compound & space group & system & functional & remark & result \\
\hline
YMg$_2$Ga$_2$ & I4/mmm & (114)-oriented surface & an ML model of the study of adsorption in HSE06+D4 (starting from r²SCAN's structures) & - & H adsorption energy (HSE06+D4) -0.59 eV \\
77SnO$_2$·21GeO$_2$·2ZrO$_2$ glass & - & - & ML-r²SCAN+rVV10 & a learned potential made the glass & E-modulus 114 GPa \\
Cs$_6$La$_4$In$_6$SnP$_6$I$_8$ & Immm & - & ML-r²SCAN+rVV10 & - & predicted bandgap 0.10 eV \\
NaY(SeO$_4$)$_2$ & P-1 & - & ML-r2SCAN & - & predicted bandgap 4.38 eV \\